Neural-network predictions for known or invented materials (not first-principles results):

ML-r2SCAN+U+rVV10 predicts that Ti<sub>2</sub>O(SO<sub>4</sub>)<sub>2</sub>·7H<sub>2</sub>O (space group P-1) has an estimated band gap of 2.72 eV.

ML-r2SCAN+rVV10 predicts that KVSnTe3Se (space group P-6m2) has an estimated band gap of 0.00 eV.